| Crystal | Space group | Case | Functional | Specific surface energy [J m⁻²] |
|---|---|---|---|---|
| (311) orthorhombic Al₂Fe₂Mn surface | Cmmm, orthorhombic | - | ML-r²SCAN | 1.81 |
| (101̄0) hexagonal Pd₂SnAg₄Mn₅Sr₄ surface | P6̄m2, hexagonal | - | ML-r²SCAN | 0.85 |
| YTmO3 | Pcca | (100) surface | ML-r²SCAN | 1.19 |
| (001) orthorhombic HfBi₂S₅ surface | Pnma, orthorhombic | - | ML-r²SCAN | 0.20 |
| (101̄0) hexagonal SnGeBi₄S₂ surface | P6̄m2, hexagonal | - | ML-r2SCAN+rVV10 | 0.39 |
| (101̄3) trigonal PtCo₂Sb₆ surface | P3̄1m, trigonal | - | ML-r²SCAN | 0.92 |
| NbCr2PtAu4O12 | P63/mmc | (11-28) surface | ML-r2SCAN+U | 1.09 |
| Zr2RhSi3 | Pmmn | (001) surface | ML-r²SCAN | 1.81 |
| (001) tetragonal PtHgAg₂Hf₃S₉ surface | I4̄2m, tetragonal | - | ML-r2SCAN+rVV10 | 0.51 |
| (401̄) monoclinic ZnCd₄HgTe₂Se₄ surface | Cm, monoclinic | - | ML-r2SCAN+rVV10 | 0.40 |
| Mn4O5 | Cmcm | (130) surface | ML-r²SCAN | 0.91 |
| SrIrSi3 | I4mm | (001) surface | ML-r²SCAN | 1.23 |
| (0001) rhombohedral Al₄LaGe₃C surface | R3̄, rhombohedral | - | ML-r²SCAN | 0.90 |
| (210) tetragonal FeMnMg₂N₄ surface | I4̄, tetragonal | - | ML-r²SCAN | 1.58 |
| CuMg2GaSe4 | I-42m | (101) surface | ML-r²SCAN | 0.53 |
| (101̄0) trigonal MoIn₂O₆ surface | P321, trigonal | - | ML-r²SCAN | 1.02 |
| (131) monoclinic AuMg₁₁Ba surface | C2/m, monoclinic | - | ML-r²SCAN | 0.75 |
| DyZr5Ga4Si4B2 | P21 | (101) surface | ML-r²SCAN | 1.64 |
| Hf4Co4Si7 | I4/mmm | (110) surface | ML-r²SCAN | 2.24 |
| (112̄0) trigonal Al₄YC₃N surface | P3m1, trigonal | - | ML-r²SCAN | 2.02 |
| (102) tetragonal VHfGe surface | P4/nmm, tetragonal | - | ML-r²SCAN | 2.33 |
| (101) tetragonal VNaO₃ surface | P4/mbm, tetragonal | - | ML-r²SCAN | 0.37 |
| Sc3Ga4Si4 | Ibam | (130) surface | ML-GGA-PBEsol | 0.99 |
| (001) orthorhombic GaSnGe₂Se surface | C222₁, orthorhombic | - | ML-r2SCAN+rVV10 | 0.68 |
| (001) tetragonal SnAlGaHgAs₄ surface | I4̄, tetragonal | - | ML-r²SCAN | 0.69 |
| NbTiC2 | R-3m | (12-32) surface | ML-r²SCAN | 1.96 |
| ScBeN | P3m1 | (10-10) surface | ML-GGA-PBEsol | 2.19 |
| (100) cubic SrSe surface | Fm3̄m, cubic | - | ML-r²SCAN | 0.41 |
| Ni9Ge4B2 | I-42m | (103) surface | ML-r²SCAN | 1.58 |
| (110) monoclinic SnCdCu₂S₄ surface | Pc, monoclinic | - | ML-r2SCAN+rVV10 | 0.54 |
| (111) orthorhombic MnScAs surface | Pnma, orthorhombic | - | ML-r²SCAN | 1.35 |
| (113) tetragonal ZnIrCoNb surface | P4̄m2, tetragonal | - | ML-RPBE | 2.06 |